La₅NO₂S₄ [C2/m], Zr-on-La substitution | ML-hybrid DFT (HSE06) (remark: further charges may be stable) | transition level above valence band (+1/0) 2.13 eV
Ba₄In₅Rh₂ [P2/m], (001) surface plane | ML-DFT (r2SCAN) | surface energy 0.50 J/m2
BeCrTa [Imma], neutral Cr vacancy, Cr-rich regime | ML-DFT (r2SCAN) | defect formation energy 2.40 eV
amorphous SiO2/HfO2 with an oxide layer of 50% La and 50% Ti, at 3.6×10¹⁴ cations/cm² | ML-DFT (r2SCAN) (remark: a learned potential made the glass; this method failed a lab check; the HfO2 is largely crystalline) | threshold shift -0.355 V
amorphous 73.9HfO₂·13.6La₂O₃·12.5TiO₂ | ML-DFT (r2SCAN) (remark: a learned potential made the glass) | static dielectric constant 21.2
CdO₂Ra₂Se₂Zn [P3m1], Cd_Zn + Zn_Cd antisite pair, charge: 0 | ML-DFT (r2SCAN) | energy to exchange two nearby atoms -0.06 eV
AsIr₂LiMgSn₂ [F4̄3m] | ML-DFT (r2SCAN) | predicted band gap 0.00 eV
amorphous Ag₂₃Se₇₇ | ML-r2SCAN+rVV10 (remark: a learned potential made the glass) | formation energy 0.05 eV/atom
Ca(OH)Cl·4H₂O [P1̄] | ML-r2SCAN+rVV10 | hole mass 9.6 m_e
Si [Fd3̄m], substitutional Al dopant | ML-DFT (r2SCAN) (remark: further charges may be stable) | transition level above valence band (0/-1) 0.06 eV
β-Al0.5In0.5GaO3/β-AlGaO3 on β-Ga2O3(−201) | an ML model of a dielectric-dependent hybrid + SOC (remark: this method failed a lab check) | hole barrier from the first layer into the second 0.58 eV
HN [P3̄m1] | ML-r2SCAN+rVV10 | energy of formation -0.12 eV/atom
amorphous 58.5ZrO₂·17Al₂O₃·24.6HfO₂ | ML-r2SCAN+rVV10 (remark: a learned potential made the glass) | formation energy -3.56 eV/atom
Cu₂S₄SiV [I4̄2m] | ML-DFT (r2SCAN) (remark: without LO-TO splitting) | top optical phonon 496 cm-1
amorphous Ta64Zr19Sr15Mg2 oxide | ML-r2SCAN with HSE06's shift (remark: a learned potential made the glass; this method failed a lab check) | predicted Tauc gap 4.81 eV
BeIn2Te3Se [P-4c2] | ML-r2SCAN+rVV10 | mean electron mass 0.205 m_e